Estimated by a model fitted to DFT

CuAu-I ordered InGaAs2, F in place of one As atom next to a missing In atom, an ordered alloy by ML-estimated HSE06 => charge-conserving binding energy for F_As(+2) + v_In(-2) → F_As–v_In(0) 2.24 eV
monoclinic HfO2, H interstitial paired with interstitial K by ML-predicted HSE06 => binding energy (Fermi level at the host's own trapped hole's level) -0.07 eV
wurtzite GaN, nearest-neighbor pair of interstitial nitrogen and a rhenium atom occupying a gallium site by surrogate HSE06 => binding energy (positive if they attract) (Re_Ga(+2) + N_i(+1) → Re_Ga–N_i(+3)) -0.2 eV
zinc-blende InP (space group F-43m), substitutional gallium on the phosphorus sublattice next to an extra, interstitial nickel atom by ML-predicted HSE06 (remark: shallow levels aren't counted) => location of ε(+1/0) above the valence band edge 0.45 eV